At the ML model of a dielectric-dependent hybrid+SOC level, the Bi₀.₅La₀.₅InO₃–SrSnO₃ heterointerface, (001) orientation, at the in-plane lattice constant of PbZr₀.₂₅Hf₀.₇₅O₃ (remark: this method failed a lab check) shows a hole barrier from the first layer into the second of 1.3 eV.